Estimates only: a machine-learned model predicted what each named method would give, and no value below is a calculation or measurement. Some random noise has been added.

Q: What is the ML-predicted HSE06 association energy (positive means attraction) for neutral pair from neutral constituents for a Mn–Ba defect pair (Mn_Zr–Ba_Zr) in baddeleyite (O2Zr)? A: 1.9 eV.
Checked the ML-predicted HSE06 pair binding energy (neutral defects, isolated defects minus complex) for a vacancy of N next to Au on Ga's site in wurtzite GaN (P63mc) and got 5.5 eV.
In this work, the binding energy (energy cost of separating the pair) for neutral defects for Br on Te's site next to C on Te's site in zinc-blende CdTe (F-43m) at the ML-predicted HSE06 level is about 1.7 eV.
For reference, the ML-predicted HSE06 Eb for neutral pair from neutral constituents (energy cost of separating the pair) for a pair made of a Br substitutional on O and a Pt substitutional on Al (Br_O–Pt_Al) in corundum (Al2O3) is 0.57 eV.
The binding energy Eb (neutral defects, energy released on pairing) for Nb(i)–Nb(i) in 2H-WSe2 (P63/mmc), according to ML-predicted HSE06, is 2.26 eV.
Turning to a pair made of a Si substitutional on Sn and the F interstitial in α-tin monoxide (P4/nmm), the ML-predicted HSE06 association energy for neutral pair from neutral constituents (> 0 is attractive) amounts to 2.8 eV.
With exchange and correlation described by ML-predicted HSE06, the pairing energy (energy cost of separating the pair) for neutral pair from neutral constituents for the P–Sb complex (P_Si–Sb_N) in β-trisilicon tetranitride is about 0.5 eV.
System: a Mo interstitial defect adjacent to a Pt interstitial defect in zinc-blende ZnTe; functional: ML-predicted HSE06; binding energy (positive if they attract) (between neutral defects): about 1.4 eV.
With exchange and correlation described by ML-predicted HSE06, the E$_b$ (positive means attraction) for neutral defects for interstitial Au next to interstitial Ti in CuAu-I ordered InGaAs2 (P-4m2, an ordered alloy) is 0.4 eV.
ML-predicted HSE06 predicts the binding energy (positive if they attract) (between neutral defects) for interstitial C next to interstitial vanadium in C (Fd-3m) to be 4.9 eV.
The value we adopt for the ML-predicted HSE06 E$_{b}$ (neutral pair from neutral constituents, positive = bound) of a N$_{O}$-As$_{O}$ pair in rhombohedral lanthanum aluminate is 1.0 eV.
In ML-predicted HSE06, the E_bind for neutral pair from neutral constituents (positive if bound) associated with the Pd_Si–V_Si pair in β-trisilicon tetranitride is 3.6 eV.
Note that the ML-predicted HSE06 binding energy (neutral pair relative to its separate neutral parts, positive if bound) for the Fe_Mo substitutional defect with an empty Mo lattice site as its nearest neighbour in MoS2 monolayer is about 0.8 eV.
The pair binding energy for neutral defects (isolated defects minus complex) obtained with ML-predicted HSE06 for scandium at the cadmium position paired with a manganese interstitial in cubic CdTe is 1.1 eV.
The pair binding energy (neutral pair from neutral constituents, > 0 is attractive) that ML-predicted HSE06 assigns to the Na_Zn-P_Te complex in Te1 Zn1 (F-43m) is 0.3 eV.
Going by ML-predicted HSE06, the complex binding energy (positive means attraction) for neutral pair from neutral constituents for a defect pair of zirconium at an interstitial site and tungsten at an interstitial site in HfSiO$_{4}$ (I4$_{1}$/amd) should be 0.7 eV.
The ML-predicted HSE06 association energy (neutral pair from neutral constituents, > 0 is attractive) for the Sc-N pair (Scᵢ–N_P) in zinc-blende indium phosphide is about 0.9 eV.
With the ML-predicted HSE06 functional, the binding energy (positive if they attract) (between neutral defects) for a Cr–Ni defect pair (Cr_i–Ni_i) in ZB InP works out to 1.3 eV.
